Predictions of a model fitted to DFT for materials that may not exist

ML-DFT-r2SCAN run on Ga6IrPdCu2 (space group Cmmm) finished: B/G = 2.8
ML-DFT-r2SCAN run on Ir4Ti9Ca11N8O26 (space group P2/m) finished: B/G = 1.8